Estimates from a network trained on simulations for known or invented materials (not calculations).

Y2Sc2Ta9Mo2C12 in P4mm was studied in ML-r2SCAN, where its E_form equals -0.67 eV per atom.

The neutral Vac_V defect in CrZr₂VN₄ in No. 74 (V-rich chemical potentials) was studied in ML-r2SCAN, where its energy of formation equals 1.85 eV.